ML-r2SCAN+rVV10 with HSE06 band edges gives Nb(110) deposited on zinc blende-structured BN(110) an electron injection barrier of 3.22 eV.